A machine-learned model estimated all of the following values to approximate the stated functional; they are not calculations or measurements. Some random noise has been added.

ML-HSE06 | an adsorbed S atom and substitutional B on the Mo site in adjacent positions in the monolayer MoS2 lattice | neutral-pair binding energy | 0.9 eV
[ML-HSE06] The pair binding strength (energy by which the neutral pair lies below its separate neutral constituents) for Al on the Cd sublattice and one C atom in an interstitial position side by side in CdTe (F-43m) is 1.7 eV.
Applied to the 1NN complex of an extra Al atom on the monolayer with Ga occupying one Te site in monolayer MoTe2 (remark: all defects neutral), ML-HSE06 gives the binding energy as 1.1 eV.
According to ML-HSE06, the defect-pair binding energy (all species neutral, positive for attraction) for a complex of an interstitial Pd atom and one Zn atom in an interstitial position at nearest-neighbour separation in θ-Al2O3 equals 1.1 eV.
Q: What is the ML-HSE06 pair dissociation energy (energy needed to split the neutral pair into isolated neutral defects) for a pair of adjacent defects in bulk hexagonal BN comprising an extra C atom between lattice sites and H substituting for N? A: about 7.86 eV.
The binding energy (energy released when two neutral defects form a neutral pair) that ML-HSE06 assigns to interstitial Au adjacent to the C_i defect in ZnSe is about 1.6 eV.
Note on an added Ag atom on top of the layer immediately neighbouring the Mo adatom in monolayer MoTe2: complex binding energy (sum of the two neutral formation energies minus that of the neutral pair) with ML-HSE06 is 1.34 eV.
With the ML-HSE06 functional, the association energy (energy released on pairing, with all species neutral) for the Ti_Cu substitutional defect immediately neighbouring a single O vacancy in cuprite Cu2O works out to 0.2 eV.
As for the first-neighbour pair formed by Ti substituting for Zr and the As-on-Hf substitution in Hf0.5Zr0.5O2 in hafnia's polar orthorhombic form, with Hf and Zr in alternate (001) planes, the binding energy (cost of moving the two defects far apart, all species neutral) with ML-HSE06 comes out at about 0.9 eV.
Entry for BAs containing the Al interstitial and the Cl_As substitutional defect as nearest neighbours: ML-HSE06 defect binding energy (pair and separate parts all uncharged, positive means bound) = 1.8 eV.
We consider the Te-on-N substitution directly beside an interstitial Li atom in wurtzite GaN, for which the ML-HSE06 binding energy (drop in energy from two distant neutral defects to one neutral pair) is 0.22 eV.
With the ML-HSE06 functional, the binding energy for a vacancy on the O sublattice with one Sc atom in place of a host Ti atom as its nearest neighbour in tetragonal SrTiO3 (remark: all defects neutral) works out to 2.87 eV.
Estimated neutral-state binding energy for wurtzite ZnO containing a vacancy left by a missing Zn atom and interstitial Zr as nearest neighbours (ML-HSE06): about 7.68 eV.
Entry for a vacancy on the O sublattice as a nearest neighbour of the Ag-on-Si substitution in hafnon, HfSiO4: ML-HSE06 defect binding energy (pair and separate parts all uncharged, positive means bound) = 6.7 eV.
For the 1NN complex of interstitial Nb with N on the Te sublattice in CdTe (remark: all defects neutral), the pairwise binding energy expected from ML-HSE06 is 3.6 eV.
With exchange and correlation described by ML-HSE06, the complex binding energy (sum of the two neutral formation energies minus that of the neutral pair) for one Fe atom adsorbed on the sheet in the first coordination shell of a single W atom replacing Mo in monolayer MoSe2 is 0.8 eV.
As for substitutional Au on the Al site next to H at a site normally held by As in zinc-blende AlAs, the complex binding energy (sum of the two neutral formation energies minus that of the neutral pair) with ML-HSE06 comes out at 1.6 eV.
Checked the ML-HSE06 defect-pair binding energy for Au at an interstitial site in the first coordination shell of Sc substituting for Mg in rock-salt MgO (remark: all defects neutral) and got about 4.02 eV.
